Estimates, from a fitted model

ML-estimated fundamental band gap [eV]:
HfZnP₂ 1.08
RuFeSr₂O₆ 1.13
Sr₂ZnN₁.₈O₀.₂ 1.65
YLiTe2 1.91
EuCdSnS4 2.22
SV₂BiO₈ 2.00
C₂H₁₀Ni₇O₁₆ 3.75
Ba2Ni0.9Mg0.1WO6 [I4/m] 3.22
In₂Sb₃Se₇I 1.40
Al₀.₁Bi₁.₉S₃ 1.26
CoTi0.41Si0.59O3 2.62
TiGa₂BaO₆ 3.54
Sm₀.₉Bi₀.₁BSb₂O₈ 3.37
SiH₈S₂O₁₂ 7.69
ScLiSe₂ 2.17
MgIr₀.₂W₀.₈O₃ 1.71
Zn₀.₂Hg₁.₈Se₄Sn [No. 82] 0.98
CuVS₃ 0.65
Mn3MgH6O10 2.10
TbCu3SeS3 [Pmn21] 1.24
Na2SrSiSe4 3.34
Cs2InGaSe4 2.68
SiSe₁.₈₈S₀.₁₂ 2.02
KTlTeO₃ 3.19